{"formula": "GaS monolayer supported on Mo(111)", "xc": "ML-r²SCAN+rVV10 with HSE06 band edges", "remark": "this method failed a lab check", "Ec − EF at the interface [eV]": 1.0}
{"formula": "HfSe₂ monolayer supported on NiTe₂", "xc": "ML-r²SCAN+rVV10 with HSE06 band edges", "remark": "this method failed a lab check", "Ec − EF at the interface [eV]": 0.2}
{"formula": "α-In₂Se₃ monolayer (octahedral In down) supported on Ag(110)", "xc": "ML-r²SCAN+rVV10 with HSE06 band edges", "remark": "this method failed a lab check", "Ec − EF at the interface [eV]": -0.6}
{"formula": "PtSe₂ monolayer supported on Au(111)", "xc": "ML-r²SCAN+rVV10 with HSE06 band edges", "remark": "this method failed a lab check", "Ec − EF at the interface [eV]": 0.8}
{"formula": "GaS monolayer supported on Sc(101̄0)", "xc": "ML-r²SCAN+rVV10 with HSE06 band edges", "remark": "this method failed a lab check", "Ec − EF at the interface [eV]": 1.7}
{"formula": "Bi₂Se₃ monolayer supported on RhTe₂", "xc": "ML-r²SCAN+rVV10 with HSE06 band edges", "remark": "this method failed a lab check", "Ec − EF at the interface [eV]": -0.4}
{"formula": "monolayer TiS3 on Zn(10-10)", "xc": "ML-r²SCAN+rVV10 with HSE06 band edges", "remark": "this method failed a lab check", "Ec − EF at the interface [eV]": 0.2}
{"formula": "ZrS₃ monolayer supported on Sb(0001)", "xc": "ML-r²SCAN+rVV10 with HSE06 band edges", "remark": "this method failed a lab check", "Ec − EF at the interface [eV]": 0.1}
{"formula": "GaTe monolayer supported on Pd(111)", "xc": "ML-r²SCAN+rVV10 with HSE06 band edges", "remark": "this method failed a lab check", "Ec − EF at the interface [eV]": 1.0}
{"formula": "arsenene monolayer supported on Ni(111)", "xc": "ML-r²SCAN+rVV10 with HSE06 band edges", "remark": "this method failed a lab check", "Ec − EF at the interface [eV]": 0.9}
{"formula": "WSe₂ monolayer supported on Mo(111)", "xc": "ML-r²SCAN+rVV10 with HSE06 band edges", "remark": "this method failed a lab check", "Ec − EF at the interface [eV]": 0.7}
{"formula": "monolayer SnSe2 on Pd(100)", "xc": "ML-r²SCAN+rVV10 with HSE06 band edges", "remark": "this method failed a lab check", "Ec − EF at the interface [eV]": 0.1}
{"formula": "PtSe₂ monolayer supported on Cd(101̄0)", "xc": "ML-r²SCAN+rVV10 with HSE06 band edges", "remark": "this method failed a lab check", "Ec − EF at the interface [eV]": 0.7}
{"formula": "antimonene monolayer supported on NbC(100)", "xc": "ML-r²SCAN+rVV10 with HSE06 band edges", "remark": "this method failed a lab check", "Ec − EF at the interface [eV]": 0.4}
{"formula": "monolayer BiOBr on Pd(111)", "xc": "ML-r²SCAN+rVV10 with HSE06 band edges", "remark": "this method failed a lab check", "Ec − EF at the interface [eV]": -0.2}
{"formula": "monolayer Sb2Te3 on Sn(101)", "xc": "ML-r²SCAN+rVV10 with HSE06 band edges", "remark": "this method failed a lab check", "Ec − EF at the interface [eV]": -0.2}
{"formula": "GeS monolayer supported on Al(111)", "xc": "ML-r²SCAN+rVV10 with HSE06 band edges", "remark": "this method failed a lab check", "Ec − EF at the interface [eV]": 0.9}
{"formula": "PtTe₂ monolayer supported on IrO₂(110)", "xc": "ML-r²SCAN+rVV10 with HSE06 band edges", "remark": "this method failed a lab check", "Ec − EF at the interface [eV]": 0.8}
{"formula": "MoSe₂ monolayer supported on Mg(101̄0)", "xc": "ML-r²SCAN+rVV10 with HSE06 band edges", "remark": "this method failed a lab check", "Ec − EF at the interface [eV]": 0.5}
{"formula": "monolayer phosphorene on Cu(100)", "xc": "ML-r²SCAN+rVV10 with HSE06 band edges", "remark": "this method failed a lab check", "Ec − EF at the interface [eV]": 0.4}
{"formula": "monolayer MoSe2 on VN(100)", "xc": "ML-r²SCAN+rVV10 with HSE06 band edges", "remark": "this method failed a lab check", "Ec − EF at the interface [eV]": 0.3}
{"formula": "arsenene monolayer supported on Bi(011̄2)", "xc": "ML-r²SCAN+rVV10 with HSE06 band edges", "remark": "this method failed a lab check", "Ec − EF at the interface [eV]": 0.7}
{"formula": "monolayer GaSe on 1T-TaS2", "xc": "ML-r²SCAN+rVV10 with HSE06 band edges", "remark": "this method failed a lab check", "Ec − EF at the interface [eV]": 1.8}
{"formula": "monolayer WSe2 on NiTe2", "xc": "ML-r²SCAN+rVV10 with HSE06 band edges", "remark": "this method failed a lab check", "Ec − EF at the interface [eV]": 1.1}
{"formula": "monolayer Bi2Se3 on Bi(01-12)", "xc": "ML-r²SCAN+rVV10 with HSE06 band edges", "remark": "this method failed a lab check", "Ec − EF at the interface [eV]": -0.8}
{"formula": "SnS₂ monolayer supported on Rh(100)", "xc": "ML-r²SCAN+rVV10 with HSE06 band edges", "remark": "this method failed a lab check", "Ec − EF at the interface [eV]": 0.7}
{"formula": "monolayer Sb2Te3 on NiTe2", "xc": "ML-r²SCAN+rVV10 with HSE06 band edges", "remark": "this method failed a lab check", "Ec − EF at the interface [eV]": 0.0}
{"formula": "WSi₂N₄ monolayer supported on TaC(100)", "xc": "ML-r²SCAN+rVV10 with HSE06 band edges", "remark": "this method failed a lab check", "Ec − EF at the interface [eV]": 0.4}
{"formula": "PbI₂ monolayer supported on Pb(100)", "xc": "ML-r²SCAN+rVV10 with HSE06 band edges", "remark": "this method failed a lab check", "Ec − EF at the interface [eV]": -0.2}
{"formula": "GaSe monolayer supported on Ag(100)", "xc": "ML-r²SCAN+rVV10 with HSE06 band edges", "remark": "this method failed a lab check", "Ec − EF at the interface [eV]": 0.6}
{"formula": "GaSe monolayer supported on NiSi₂(110)", "xc": "ML-r²SCAN+rVV10 with HSE06 band edges", "remark": "this method failed a lab check", "Ec − EF at the interface [eV]": 1.3}